Machine-learning estimates, not calculations

Crystal, Space group, System, Theory, Result
4H-carborundum, -, N–Se defect pair (N_C–Se_Si), ML-estimated HSE06 hybrid DFT, binding energy (positive if they attract) (N_C(+1) + Se_Si(+2) → N_C–Se_Si(+3)) -1.59 eV
GaAs (gallium monoarsenide), -, Li–Zn defect pair (Li_Ga–Zn_Ga), surrogate HSE06 hybrid DFT, binding energy (positive if they attract) (Li_Ga(0) + Zn_Ga(-1) + h⁺ → Li_Ga–Zn_Ga(0)) 0.22 eV
beta-Ga2O3, C2/m, Ba on Ga's site next to interstitial Li, ML-predicted HSE06 hybrid DFT, binding energy (positive if they attract) (Ba_Ga(-1) + Li_i(+1) → Ba_Ga–Li_i(0)) 0.7 eV
ZnO (zinc monoxide), -, Fe–In defect pair (Fe_Zn–In_Zn), ML-estimated HSE06 hybrid DFT, binding energy (positive if they attract) (Fe_Zn(+1) + In_Zn(+1) → Fe_Zn–In_Zn(+2)) -0.4 eV
cuprite red copper oxide, -, vacancy–F defect pair (V_O–F_i), ML-predicted HSE06 hybrid DFT, binding energy (positive if they attract) (v_O(0) + F_i(-1) → v_O–F_i(-1)) 0.61 eV
Ge (germanium), -, Re–O defect pair (Re_Ge–O_i), estimated HSE06 hybrid DFT, binding energy (positive if they attract) (Fermi level at the conduction band's bottom) 0.44 eV
monoclinic hafnium(IV) oxide, -, Ag–Lu defect pair (Ag_Hf–Lu_Hf), ML-estimated HSE06 hybrid DFT, binding energy (positive if they attract) (Fermi level at the host's own trapped hole's level) 0.58 eV
GaN (gallium mononitride), -, Hf–Li defect pair (Hf_Ga–Li_Ga), estimated HSE06 hybrid DFT, binding energy (positive if they attract) (Hf_Ga(+1) + Li_Ga(-2) → Hf_Ga–Li_Ga(-1)) 1.19 eV
beta-trisilicon tetranitride, "P63/m, hexagonal", C–Fe defect pair (C_N–Fe_i), estimated HSE06 hybrid DFT, binding energy (positive if they attract) (between neutral defects) 2.49 eV
alpha-quartz silicon(IV) oxide, "P3221, trigonal", Al–Li defect pair (Al_Si–Li_Si), surrogate HSE06 hybrid DFT, binding energy (positive if they attract) (Al_Si(0) + Li_Si(+1) → Al_Si–Li_Si(+1)) 1.81 eV
α-aluminum(III) oxide, "R-3c, rhombohedral", Te–Y defect pair (Te_O–Y_Al), ML-estimated HSE06 hybrid DFT, binding energy (positive if they attract) (between neutral defects) 0.37 eV
AlN (aluminium nitride), -, H at an interstitial site adjacent to vanadium at an interstitial site, ML-estimated HSE06 hybrid DFT, binding energy (positive if they attract) (H_i(-1) + vanadium_i(+1) → H_i–vanadium_i(0)) 1.37 eV
cubic diindium trioxide, -, S–Te defect pair (S_O–Te_O), estimated HSE06 hybrid DFT, binding energy (positive if they attract) (S_O(+4) + Te_O(+2) → S_O–Te_O(+6)) -0.65 eV
GaP (gallium monophosphide), -, Y–vacancy defect pair (Y_Ga–V_Ga), surrogate HSE06 hybrid DFT, binding energy (positive if they attract) (Y_Ga(0) + v_Ga(-1) → Y_Ga–v_Ga(-1)) 0.5 eV
Si2N2O (disilicon dinitride oxide), "Cmc21, orthorhombic", F–Li defect pair (F_O–Li_Si), ML-estimated HSE06 hybrid DFT, binding energy (positive if they attract) (F_O(+1) + Li_Si(-2) → F_O–Li_Si(-1)) 3.29 eV
HfZrO4, Pc, "B on Zr's site next to a vacancy of Hf, an ordered alloy", ML-predicted HSE06 hybrid DFT, binding energy (positive if they attract) (B_Zr(-1) + v_Hf(0) → B_Zr–v_Hf(-1)) 1.04 eV
Si (elemental silicon), -, Al–N defect pair (Al_Si–N_i), ML-predicted HSE06 hybrid DFT, binding energy (positive if they attract) (Fermi level at the valence band's top) 1.15 eV
2H-tungsten(IV) selenide, "P63/mmc, hexagonal", La–Cl defect pair (La_W–Cl_i), ML-HSE06 hybrid DFT, binding energy (positive if they attract) (La_W(0) + Cl_i(+1) → La_W–Cl_i(+1)) 0.81 eV
monoclinic ZrO2, P21/c, Sc on Zr's site next to Si on O's site, ML-predicted HSE06 hybrid DFT, binding energy (positive if they attract) (Sc_Zr(-1) + Si_O(+2) → Sc_Zr–Si_O(+1)) 1.08 eV
cubic C, Fd-3m, manganese-vacancy complex, ML-predicted HSE06 hybrid DFT, binding energy (positive if they attract) (Mn_C(-1) + v_C(-1) → Mn_C–v_C(-2)) 9.27 eV
zircon (ZrSiO4), -, In–La defect pair (In_Si–La_Zr), surrogate HSE06 hybrid DFT, binding energy (positive if they attract) (In_Si(-1) + La_Zr(-1) → In_Si–La_Zr(-2)) -0.37 eV
tetragonal rutile tin(IV) oxide, -, Al–Be defect pair (Al_Sn–Be_Sn), surrogate HSE06 hybrid DFT, binding energy (positive if they attract) (between neutral defects) 1.06 eV
cubic yttrium sesquioxide, -, Hf–C defect pair (Hf_Y–C_i), surrogate HSE06 hybrid DFT, binding energy (positive if they attract) (Hf_Y(+1) + C_i(-1) → Hf_Y–C_i(0)) 0.74 eV
alpha-quartz GeO2, P3121, Mo on Ge's site next to interstitial H, surrogate HSE06 hybrid DFT, binding energy (positive if they attract) (Mo_Ge(0) + H_i(-1) → Mo_Ge–H_i(-1)) 0.94 eV
MgO (magnesium monoxide), -, Li–Lu defect pair (Li_Mg–Lu_Mg), ML-estimated HSE06 hybrid DFT, binding energy (positive if they attract) (Li_Mg(0) + Lu_Mg(+1) → Li_Mg–Lu_Mg(+1)) 0.21 eV
CuAu-I ordered InGaAs2, P-4m2, "Zn on Ga's site next to interstitial vanadium (V, which isn't a vacancy), an ordered alloy", ML-estimated HSE06 hybrid DFT, binding energy (positive if they attract) (Fermi level at the valence band's top) 1.11 eV